Properties predicted by machine learning for known or invented materials (not calculations).

CrBi2S4 (P3, No. 143) by ML-r²SCAN+rVV10 => predicted band gap 0.00 eV
Ru6RhSc5 (Immm, No. 71) by ML-DFT (r2SCAN) => predicted band gap 0.00 eV
C16F14S4 (P2_1/c, No. 14) by ML-r²SCAN+rVV10 => predicted band gap 1.71 eV
TmSc9Fe3CoSi (C2/m) by ML-DFT (r2SCAN) (remark: 4f levels left out) => predicted band gap 0.00 eV